Estimates, from a fitted model

# ML-estimated enthalpy of formation ΔH_f [eV/atom]; ML-estimated bulk modulus [GPa]
cobalt copper sulfide Co0.9Cu0.1S1.33 | -0.52, 117
KReSe4 | -0.55, 16.6
K(CuTe)2 | -0.49, 34.2
gold antimonide Au2Sb | -0.02, 105
titanium manganese silicide Ti2MnSi | -0.55, 148
Mg0.47Fe0.53O | -2.25, 154
CeGe2O6 | -2.52, 137
Mn7CO12 | -1.96, 142
bismuth selenide Bi7Se11 | -0.29, 40.5
hafnium oxide HfO4 | -2.24, 110
O5Si2 | -2.80, 48.6
neodymium iron chloride NdFeCl6 | -1.80, 23.5
K4AgC3O7 | -1.64, 32.8
LiSn2 | -0.25, 39.0
RbCuS | -0.88, 23.5
HRh2Br7 | -0.46, 16.0
intermetallic CoPd2 | -0.04, 182
cesium scandium sulfide CsScS2 | -2.01, 49.8
La2Hf2Se7 (Fd-3m) | -1.86, 68
divanadium phosphide (V2P) | -0.80, 194
PbS2 | -0.36, 56
CrB0.2Te0.8 | -0.23, 48.4
ErMo2 | -0.01, 154
EuPd | -0.76, 57